Estimates from a network trained on simulations (not simulated directly):

Task: estimate the ML-r2SCAN+rVV10 result for In2 O2 S2 Zn1 (Cmce) (at 300 K).
Answer: frequency below which heat is carried (50%) 45.7 cm-1

Q: What does ML-r2SCAN give for O12 Sc5 Y3 (I2_12_12_1) (at 300 K)?
A: The frequency below which heat is carried (50%) is 64.3 cm-1.

Task: estimate the ML-r2SCAN result for Ca1 Fe1 H1 O4 Si1 (P2_1) (at 300 K).
Answer: frequency below which heat is carried (50%) 67.5 cm-1

Q: What does ML-r2SCAN give for Ba2Cu2HfO5 (C2/m) (at 300 K)?
A: The frequency below which heat is carried (50%) is 49.1 cm-1.

Q: What does ML-r2SCAN give for YScAl2O6 (P-3m1) (at 300 K)?
A: The frequency below which heat is carried (50%) is 93 cm-1.

Task: estimate the ML-r2SCAN+U+rVV10 result for B1 Cu3 K4 O5 (Pmmn) (at 300 K).
Answer: frequency below which heat is carried (50%) 39.5 cm-1

Task: estimate the ML-r2SCAN result for SrLa2Sc2O7 (P42/mnm) (at 300 K).
Answer: frequency below which heat is carried (50%) 50.0 cm-1

Task: estimate the ML-r2SCAN+rVV10 result for Se3 Te1 W2 (P-6m2) (at 300 K).
Answer: frequency below which heat is carried (50%) 66.1 cm-1

Q: What does ML-r2SCAN+U give for Fe1 Ni1 O6 Rb2 (P-1) (at 300 K)?
A: The frequency below which heat is carried (50%) is 53.2 cm-1.

Task: estimate the ML-r2SCAN+rVV10 result for Cu1 La1 S3 Sr1 (Pnma) (at 300 K).
Answer: frequency below which heat is carried (50%) 46.8 cm-1

Q: What does ML-r2SCAN give for O11 Sc2 Se3 Si1 (P4_2/mmc) (at 300 K)?
A: The frequency below which heat is carried (50%) is 55.7 cm-1.

Q: What does ML-r2SCAN+rVV10 give for Al1 B1 Ba2 Se5 (Cmc2_1) (at 300 K)?
A: The frequency below which heat is carried (50%) is 35.3 cm-1.